Machine-learning estimates, not calculations

β-Ga2O3, Y–O complex (Y_Ga–O_i) / ML-predicted DFT-HSE06 / E_b for Y_Ga (q = 0) + O_i (q = -2) ⇌ (Y_Ga-O_i) (q = -2) (> 0 is attractive) 1.04 eV
molybdenite (MoS2) (No. 194), C–Ga complex (C_S–Ga_Mo) / ML-predicted DFT-HSE06 (remark: shallow levels aren't counted) / (−2/−3) triple acceptor level above the valence band 1.29 eV
sphalerite-type CdTe, Cu–Sc complex (Cu_Cd–Sc_Cd) / ML-predicted DFT-HSE06 / E_b for p-type limit, E_F = E_v (> 0 is attractive) 0.08 eV
hexagonal BN, K_i diffusion, +1 charge state / estimated DFT-r2SCAN / migration barrier 0.29 eV
CaF2 (No. 225), B–F complex (B_Ca–F_i) / estimated DFT-HSE06 / E_b for B_Ca (q = +1) + F_i (q = 0) ⇌ (B_Ca-F_i) (q = +1) (> 0 is attractive) 0.89 eV
InGaZnO4 (No. 10), B–In complex (B_Ga–In_i), an ordered alloy / estimated DFT-HSE06 / E_b for B_Ga (q = 0) + In_i (q = +1) ⇌ (B_Ga-In_i) (q = +1) (> 0 is attractive) 1.84 eV
2H-WSe2 (No. 194), C–Se complex (C_Se–Se_i) / ML-estimated DFT-HSE06 (remark: shallow levels aren't counted) / (0/−1) acceptor level below the conduction band 0.73 eV
c-BAs, Al–N complex (Al_B–N_As) / estimated DFT-HSE06 (remark: shallow levels aren't counted) / (0/−1) acceptor level above the valence band 1.64 eV
hexagonal La2O3 (P-3m1), Lu on La's site next to W on La's site / ML-estimated DFT-HSE06 (remark: shallow levels aren't counted) / (−2/−3) triple acceptor level above the valence band 4.82 eV
wurtzite BeO, Ge_i diffusion, neutral / ML-estimated DFT-r2SCAN / migration barrier 1.01 eV
corundum Al2O3, diffusion of the Lu_Al-V_Al complex, -3 charge state / surrogate DFT-r2SCAN / migration barrier 2.56 eV
rhombohedral LaAlO3 (No. 167), Ca–Zn complex (Ca_La–Zn_Al) / surrogate DFT-HSE06 / E_b for Ca_La (q = +1) + Zn_Al (q = +1) ⇌ (Ca_La-Zn_Al) (q = +2) (> 0 is attractive) 0.31 eV
cubic Y2O3 (No. 206), Nb–W complex (Nb_Y–W_Y) / ML-predicted DFT-HSE06 / E_b for Nb_Y (q = +1) + W_Y (q = +1) ⇌ (Nb_Y-W_Y) (q = +2) (> 0 is attractive) 0.18 eV
cubic diamond (C), pair made of the C self-interstitial and interstitial vanadium / ML-estimated DFT-HSE06 / E_b for C_i (q = 0) + vanadium_i (q = +1) ⇌ (C_i-vanadium_i) (q = +1) (> 0 is attractive) 4.74 eV
rutile SnO2, W_i diffusion, +2 charge state / surrogate DFT-r2SCAN / migration barrier 1.61 eV
rutile GeO2, F–Mg complex (F_O–Mg_Ge) / surrogate DFT-HSE06 / E_b for F_O (q = +1) + Mg_Ge (q = 0) ⇌ (F_O-Mg_Ge) (q = +1) (> 0 is attractive) 0.89 eV
zincblende GaSb, Ti_i diffusion, +2 charge state / estimated DFT-r2SCAN / migration barrier 1.22 eV
alpha-quartz SiO2 (P3221), P on Si's site next to interstitial Be / ML-estimated DFT-HSE06 / E_b for neutral defects (> 0 is attractive) 1.47 eV
4H-SiC, F–Fe complex (F_i–Fe_i) / estimated DFT-HSE06 (remark: shallow levels aren't counted) / (+2/+1) double donor level above the valence band 0.17 eV
monoclinic HfO2 (No. 14), La–Cr complex (La_Hf–Cr_i) / ML-estimated DFT-HSE06 (remark: shallow levels aren't counted) / (0/−1) acceptor level above the valence band 4 eV
wurtzite ZnO (P63mc), B on Zn's site next to Si on O's site / surrogate DFT-HSE06 (remark: shallow levels aren't counted) / (+5/+3) transition level below the conduction band 2.21 eV
ZnTe (F-43m), W migration by the interstitial mechanism, zinc-blende, charge +2 / ML-estimated DFT-r2SCAN / migration barrier 1.21 eV
wurtzite AlN (No. 186), Ba–C complex (Ba_Al–C_N) / ML-estimated DFT-HSE06 / E_b for Ba_Al (q = -1) + C_N (q = 0) ⇌ (Ba_Al-C_N) (q = -1) (> 0 is attractive) 1.02 eV
diamond-cubic Ge (Fd-3m), In on Ge's site next to Zn on Ge's site / ML-predicted DFT-HSE06 / E_b for In_Ge (q = -1) + Zn_Ge (q = -2) + h⁺ ⇌ (In_Ge-Zn_Ge) (q = -2) (> 0 is attractive) -0.27 eV
rocksalt MgO, Br_i diffusion, +3 charge state / ML-estimated DFT-r2SCAN / migration barrier 1.44 eV
rutile TiO2 (No. 136), Nb–Ni complex (Nb_Ti–Ni_i) / ML-estimated DFT-HSE06 / E_b for neutral defects (> 0 is attractive) 0.12 eV
diamond cubic Si, Ag–Cr complex (Ag_Si–Cr_Si) / surrogate DFT-HSE06 / E_b for neutral defects (> 0 is attractive) 1.42 eV
hexagonal GaN, Ca–Ti complex (Ca_Ga–Ti_Ga) / ML-predicted DFT-HSE06 (remark: shallow levels aren't counted) / (+1/0) donor level above the valence band 0.13 eV
β-Si3N4 (No. 176), Ge–Zr complex (Ge_Si–Zr_Si) / ML-predicted DFT-HSE06 / E_b for p-type limit, E_F = E_v (> 0 is attractive) -0.05 eV
rocksalt TiN, diffusion of the Ga_N-V_N complex / estimated DFT-r2SCAN / migration barrier 3.57 eV
baddeleyite (ZrO2), Fe–Ni complex (Fe_Zr–Ni_i) / ML-estimated DFT-HSE06 / E_b for Fe_Zr (q = -2) + Ni_i (q = 0) ⇌ (Fe_Zr-Ni_i) (q = -2) (> 0 is attractive) 0.81 eV
bixbyite In2O3, Mo–Mo complex (Mo_In–Mo_In) / ML-predicted DFT-HSE06 / E_b for Mo_In (q = +1) + Mo_In (q = +2) ⇌ (Mo_In-Mo_In) (q = +3) (> 0 is attractive) -0.38 eV